According to ML-r2SCAN with HSE06 band edges, NbN on 4H-SiC(0001) (remark: this method failed a lab check) has an n-type Schottky barrier of 1.5 eV.
At the ML-r2SCAN level, HfNiP2 (#63) shows a bulk resistivity at room temperature of 30 μΩ-cm.
At the ML-r2SCAN and r2SCAN+rVV10 level, Ba5As3F (#140) shows a high-frequency dielectric constant of 8.0.
According to ML-r2SCAN+rVV10, Ta2AgTe4 in bilayer form (remark: this method failed a lab check) has a separation energy per unit area of 0.42 J/m2.
At the ML-r2SCAN level, the (150) surface plane of Sr3PtCr2Si3 (#63) shows a workfunction of 2.9 eV.
At the ML-r2SCAN level, Ba16Sr14Zn6Au3 (#51) shows a plasma frequency of 1.3 eV.
According to ML-r2SCAN+rVV10, the (511) surface plane of yttrium(III) nitride (#225) has an IP of 3.3 eV.
According to ML-r2SCAN+rVV10, the interface between tungsten (110) and yttrium orthovanadate (100) (remark: this method failed a lab check) has an interface separation energy of 1.4 J/m2.
According to ML-r2SCAN+U, LaMoO4 (#88) has a predicted band gap of 1.2 eV.
At the ML-HSE06 level, a phosphorus vacancy in Si3P4 (#121) (remark: further charges may be stable) shows a charge-state transition level (+1/0) referenced to the VBM of 0.5 eV.
At the ML-r2SCAN+rVV10 level, antimonic sulfide (#43) (remark: without LO-TO splitting) shows a highest Γ-point phonon frequency of 441 cm^-1.
At the ML-HSE06 level, tellurium at the bismuth position in high-temperature monoclinic bismuth orthophosphate (remark: further charges may be stable) shows a charge-state transition level (+1/0) referenced to the VBM of 2.8 eV.
According to ML-r2SCAN, the (100) surface plane of Ba2HgWO6 (#225) (from the bulk band edges) has an IP of 4.2 eV.
At the ML-r2SCAN and HSE06 level, CrW2Mo2O15 (#2) shows a static relative permittivity of 26.
At the ML-HSE06 level, NaLa2Se3 (P-3m1) shows a predicted band gap of 0.0 eV.
At the ML-r2SCAN level, Sc4NO2 (Cmmm) shows a plasma frequency of 3.3 eV.
According to ML-r2SCAN, a CdNi/a-Al2O3 stack (remark: a learned potential made the glass; this method failed a lab check) has a gate electrode EWF of 3.9 eV.
According to ML-r2SCAN, CaAl3GeP5 (P21) (remark: without LO-TO splitting) has a highest Γ-point phonon frequency of 459 cm^-1.
At the ML-r2SCAN+U level, Mg7NiCr16O32 (#5) shows a modulus of rigidity (G) of 74 GPa.
According to ML-r2SCAN, NaSbCl2F4 (#84) has a predicted band gap of 4.1 eV.
According to ML-r2SCAN+U, Ni2Bi3Nb(PO4)6 (R3) has a bulk modulus B_0 of 83 GPa.
According to ML-r2SCAN+rVV10, Pt3N2Se6Sc2 (#164) (remark: without LO-TO splitting) has a highest Γ-point phonon frequency of 801 cm^-1.
According to ML-PBEsol, the (105) surface plane of Ti2CoZn (#123) has a workfunction of 4.3 eV.
At the ML-r2SCAN+rVV10 level, the interface between CuAu (101) and lanthanum gallate (120) (remark: this method failed a lab check) shows an interface separation energy of 1.0 J/m2.
At the ML-r2SCAN+rVV10 with HSE06 band edges level, the P4_2/nmc zirconia (100)/I-42d copper indium sulfide (103) heterointerface shows a ΔE_v (ZrO2 relative to CuInS2) of -3.0 eV.
At the ML model of a dielectric-dependent hybrid+SOC level, the interface of Ca0.5Sr0.5TiO3 with potassium tantalate, coherently strained to (001)-oriented AgSbO3 (remark: this method failed a lab check) shows a ΔE_v (Sr0.5Ca0.5TiO3 relative to KTaO3) of 0.4 eV.
According to ML-r2SCAN, a stack with a mixed oxide of holmium (75%) and niobium (25%) between amorphous SiO2 and amorphous HfO2 (remark: a learned potential made the glass; this method failed a lab check; the HfO2 is largely crystalline) has a threshold voltage shift of -0.23 V.
According to ML-r2SCAN+rVV10, CaMn2Co9S12 (#215) has a CBM effective mass of 2.1 m0.
According to an ML model of a dielectric-dependent hybrid+SOC, β-Al0.75In0.5Ga0.75O3/β-Lu2S3 on β-Ga2O3(010) (remark: this method failed a lab check) has a ΔE_c (β-Lu2S3 relative to β-Al0.75In0.5Ga0.75O3) of 0.4 eV.
According to ML-r2SCAN+D3, amorphous As48Ge11Se41 (remark: a learned potential made the glass) has a formation energy of 0.0 eV/atom.
At the ML-r2SCAN+rVV10 with HSE06 band edges level, the Fm-3m lithium selenide (111)/F-43m indium arsenide (110) heterointerface, lattice match 2 shows a ΔE_v (Li2Se relative to InAs) of -0.8 eV.
According to ML-r2SCAN, AgFe3 (#187) has a direction-averaged coefficient of linear thermal expansion (CLTE) at room temperature of 16 ppm/K.